# Surrogate-model predictions (not calculations)

Q: What does ML-r2SCAN give for amorphous Sn56Ga33Zn11 oxide (remark: a learned potential made the glass)?
A: The static relative permittivity is 13.8.